Machine-learning estimates for known or invented materials (not simulated directly):

RbSmSe2(10-14) (R-3m) on YGe(010) (Cmcm)
functional: ML-r²SCAN+rVV10
remark: this method failed a lab check
work of interfacial separation: 0.98 J/m^2

BaS(100) (Fm-3m) on CdSe(110) (F-43m)
functional: ML-r²SCAN+rVV10
remark: this method failed a lab check
work of interfacial separation: 0.47 J/m^2

Pt(100) (Fm-3m) on ZrS(001) (P4/nmm)
functional: ML-r²SCAN+rVV10
remark: this method failed a lab check
work of interfacial separation: 2.88 J/m^2

Ta2Ni(101) (I4/mcm) on TaRuSb(110) (F-43m), coincidence cell 2
functional: ML-r²SCAN+rVV10
remark: this method failed a lab check
work of interfacial separation: 4.18 J/m^2

RuSi(110) (P213) on HfRu(111) (Pm-3m)
functional: ML-r²SCAN+rVV10
remark: this method failed a lab check
work of interfacial separation: 4.77 J/m^2

OsP2(010) (Pnnm) on MoSe2(0001) (P63/mmc)
functional: ML-r²SCAN+rVV10
remark: this method failed a lab check
work of interfacial separation: 0.41 J/m^2

Au2O3(100) (Fdd2) on Dy2O3(110) (Ia-3)
functional: ML-r²SCAN+rVV10
remark: this method failed a lab check
work of interfacial separation: 1.83 J/m^2

NbAs(001) (I41md) on InSb(110) (F-43m)
functional: ML-r²SCAN+rVV10
remark: this method failed a lab check
work of interfacial separation: 2.53 J/m^2

P4/nmm BaZrN2(001) on P-3m1 SrMg2N2(10-11)
functional: ML-r²SCAN+rVV10
remark: this method failed a lab check
work of interfacial separation: 1.17 J/m^2

LaAlO3(10-14) (R-3c) on Sr3SiO(001) (Pnma), coincidence cell 2
functional: ML-r²SCAN+rVV10
remark: this method failed a lab check
work of interfacial separation: 0.95 J/m^2

Im-3m Ta(100) on R3m GeTe(11-20)
functional: ML-r²SCAN+rVV10
remark: this method failed a lab check
work of interfacial separation: 3.16 J/m^2

PtSn(10-11) (P63/mmc) on TiSi(001) (Pnma), coincidence cell 2
functional: ML-r²SCAN+rVV10
remark: this method failed a lab check
work of interfacial separation: 2.90 J/m^2

ZrNi3(10-10) (P63/mmc) on Mg4Ta2O9(0001) (P-3c1)
functional: ML-r²SCAN+rVV10
remark: this method failed a lab check
work of interfacial separation: 1.75 J/m^2

Sr2Ta2O7(010) (Cmcm) on SiO2(001) (I-42d)
functional: ML-r²SCAN+rVV10
remark: this method failed a lab check
work of interfacial separation: 1.73 J/m^2

P21/m Zn3Mo2O9(001) on P63/m Si3N4(10-10)
functional: ML-r²SCAN+rVV10
remark: this method failed a lab check
work of interfacial separation: 2.04 J/m^2

La2Zr2O7(110) (Fd-3m) on AlGaAs2(112) (P-4m2) [zincblende (110)]
functional: ML-r²SCAN+rVV10
remark: this method failed a lab check
work of interfacial separation: 0.91 J/m^2

Zr(0001) (P63/mmc) on CaO(100) (Fm-3m)
functional: ML-r²SCAN+rVV10
remark: this method failed a lab check
work of interfacial separation: 1.17 J/m^2

Pbam Ru5Si3(010) on Fm-3m KCl(100)
functional: ML-r²SCAN+rVV10
remark: this method failed a lab check
work of interfacial separation: 0.52 J/m^2

Fm-3m LaS(100) on Fm-3m PbS(110)
functional: ML-r²SCAN+rVV10
remark: this method failed a lab check
work of interfacial separation: 1.12 J/m^2

CaCN2(01-12) (R-3m) on Sr2TiO4(001) (I4/mmm)
functional: ML-r²SCAN+rVV10
remark: this method failed a lab check
work of interfacial separation: 0.73 J/m^2

TiH2(101) (I4/mmm) on NiCl2(0001) (R-3m)
functional: ML-r²SCAN+rVV10
remark: this method failed a lab check
work of interfacial separation: 0.40 J/m^2

Na(100) (Im-3m) on Na(110) (Im-3m), coincidence cell 2
functional: ML-r²SCAN+rVV10
remark: this method failed a lab check
work of interfacial separation: 0.45 J/m^2

Fm-3m HfB12(111) on Immm Sr2PdO3(001)
functional: ML-r²SCAN+rVV10
remark: this method failed a lab check
work of interfacial separation: 1.68 J/m^2

RuO2(100) (P42/mnm) on SmRh(111) (Pm-3m)
functional: ML-r²SCAN+rVV10
remark: this method failed a lab check
work of interfacial separation: 3.81 J/m^2

CaTiO3(001) (Pnma) on SnS2(0001) (P-3m1)
functional: ML-r²SCAN+rVV10
remark: this method failed a lab check
work of interfacial separation: 0.33 J/m^2

Fm-3m Au(111) on F-43m GaN(110)
functional: ML-r²SCAN+rVV10
remark: this method failed a lab check
work of interfacial separation: 1.43 J/m^2

Fm-3m BaO(100) on I41/amd In2S3(001)
functional: ML-r²SCAN+rVV10
remark: this method failed a lab check
work of interfacial separation: 0.95 J/m^2

YSi(111) (Cmcm) on PrOBr(001) (P4/nmm)
functional: ML-r²SCAN+rVV10
remark: this method failed a lab check
work of interfacial separation: 0.38 J/m^2

Cu3Sn(100) (Pmmn) on La4Ti3O12(0001) (R-3)
functional: ML-r²SCAN+rVV10
remark: this method failed a lab check
work of interfacial separation: 0.80 J/m^2

Zr5Te6(10-10) (P-3m1) on Cu15Si4(100) (I-43d)
functional: ML-r²SCAN+rVV10
remark: this method failed a lab check
work of interfacial separation: 1.79 J/m^2

Ca3GeO(121) (Imma) on AlInN2(100) (Pmc21) [wurtzite (11-20)]
functional: ML-r²SCAN+rVV10
remark: this method failed a lab check
work of interfacial separation: 1.75 J/m^2

RuO2(100) (P42/mnm) on MgI2(0001) (P-3m1)
functional: ML-r²SCAN+rVV10
remark: this method failed a lab check
work of interfacial separation: 0.24 J/m^2